Estimated by a model fitted to DFT

{"formula": "P63/mmc Ru(0001) on P-3m1 BaMg2Bi2(10-11)", "xc": "estimated r2SCAN+rVV10", "remark": "this method failed a lab check: work of separation", "interface separation energy [J m-2]": 1.91}
{"formula": "rhodium (111) on top of alumina (100) (β-gallia structure)", "xc": "estimated r2SCAN+rVV10", "remark": "this method failed a lab check: a work of adhesion's change between two substrates", "work of interfacial separation per unit area [J m-2]": 0.79}
{"formula": "NaCl-type holmium monosulfide (100)/tetragonal yttrium disilicide (103)", "xc": "estimated r2SCAN+rVV10", "interface separation energy [J m-2]": 1.19}
{"formula": "tetragonal niobium phosphide (001)/cubic lead selenide (100)", "xc": "estimated r2SCAN+rVV10", "remark": "this method failed a lab check: work of separation", "interface separation energy [J m-2]": 2.28}
{"formula": "hexagonal manganese arsenide (101̄0)/cubic TaIr₃ (100)", "xc": "estimated r2SCAN+rVV10", "interface separation energy [J m-2]": 3.38}
{"formula": "orthorhombic V₃B₄ (001)/tetragonal barium peroxide (110)", "xc": "estimated r2SCAN+rVV10", "remark": "this method failed a lab check: work of separation", "interface separation energy [J m-2]": 4.07}
{"formula": "Pnnm NiSb2(010) on Pm-3m ScRh3(100)", "xc": "estimated r2SCAN+rVV10", "interface separation energy [J m-2]": 3.1}
{"formula": "hexagonal niobium diselenide (0001)/hexagonal vanadium diboride (101̄2)", "xc": "estimated r2SCAN+rVV10", "interface separation energy [J m-2]": 1.81}
{"formula": "potassium (110) on top of yttrium fluoride (010) (β-YF3 type)", "xc": "estimated r2SCAN+rVV10", "remark": "this method failed a lab check: a work of adhesion's change between two substrates", "work of interfacial separation per unit area [J m-2]": 0.4}
{"formula": "barium (110) on top of BaO-terminated barium stannate (001) (cubic perovskite type)", "xc": "estimated r2SCAN+rVV10", "remark": "this method failed a lab check: a work of adhesion's change between two substrates", "work of interfacial separation per unit area [J m-2]": 0.9}
{"formula": "cubic xenon (100)/tetragonal copper cadmium tin sulfide (001)", "xc": "estimated r2SCAN+rVV10", "interface separation energy [J m-2]": 0.18}
{"formula": "orthorhombic Ag₃Sn (100)/tetragonal TiAlN₂ (001) [rock salt (100)]", "xc": "estimated r2SCAN+rVV10", "interface separation energy [J m-2]": 1.65}
{"formula": "cubic titanium nitride (100)/half-Heusler DyNiSb (100)", "xc": "estimated r2SCAN+rVV10", "remark": "this method failed a lab check: work of separation", "interface separation energy [J m-2]": 1.65}
{"formula": "R-3 CaSnF6(11-20) on R-3 CaPdF6(01-12)", "xc": "estimated r2SCAN+rVV10", "interface separation energy [J m-2]": 0.63}
{"formula": "tetragonal TaMoN (001)/tetragonal dinickel boride (211)", "xc": "estimated r2SCAN+rVV10", "interface separation energy [J m-2]": 2.55}
{"formula": "α-Al (100)/cubic K₂Pt (111)", "xc": "estimated r2SCAN+rVV10", "remark": "this method failed a lab check: work of separation", "interface separation energy [J m-2]": 0.43}